VAuF6 (P21/c, no. 14) by ML-r2SCAN meta-GGA => predicted dE_g^dir/d ln V 0.34 eV
BaHgGeSe4 (Ama2, no. 40) by ML-r2SCAN+rVV10 => predicted dE_g^dir/d ln V 0.96 eV